| Compound | Symmetry | Theory | Shear modulus [GPa] |
|---|---|---|---|
| CdBaF4 | Cmc21 | ML-DFT-r2SCAN | 19 |
| V3AsO9 | Cc | ML-DFT-r2SCAN | 10 |
| MnMg3S4 | P2/c | ML-DFT-r2SCAN | 53 |
| Zn2Sr2BaSi2 | R-3m | ML-DFT-r2SCAN | 18 |